Throughout this document, values are a machine-learned model's estimates of what the named functional would produce, not calculations or measurements. Some random noise has been added.

The ML-HSE06 value of the pair stabilization energy (energy saved by combining two neutral defects into a neutral complex) for germanium with Cl at an interstitial site sitting right next to one W atom in place of a host Ge atom is 1.19 eV.
For the interstitial-to-cluster binding energy of the Ag interstitial attached to the vacancy-dopant cluster BV in Ge (Fd-3m) (remark: all defects neutral), ML-HSE06 yields 3.69 eV.
For the binding energy (neutral pair relative to its separate neutral parts, positive if bound) for the nearest-neighbour pair of Sc substituting for Si and a single N interstitial in SiGe, ordered as zinc blende (the real alloy is random), the ML-HSE06 value is 2.18 eV.
Estimated interstitial detachment energy (cost of moving the added interstitial far from the cluster, all species neutral) for one Cr atom in an interstitial position added to a vacancy with two Te on neighbouring lattice sites in Ge (Fd-3m) (ML-HSE06): 2.1 eV.
The ML-HSE06 data give the binding energy (cost of moving the two defects far apart, all species neutral) for substitutional As and a single Fe interstitial in adjacent positions in the Si lattice as 0.3 eV.
Based on ML-HSE06, the interstitial trapping energy (energy before capture minus energy after, neutral charge states throughout) for interstitial Sc attached to the Mg3V cluster in Si (Fd-3m) is estimated at about 2.4 eV.
For the cumulative binding energy for the vacancy-centred NAl3V cluster in germanium (remark: all defects neutral), the ML-HSE06 value is 2.59 eV.
This section concerns the nearest-neighbour pair of substitutional Co on the Ge site and the Ba_Si substitutional defect in SiGe, ordered as zinc blende (the real alloy is random), whose binding energy (energy released when two neutral defects form a neutral pair) in ML-HSE06 is 1.73 eV.
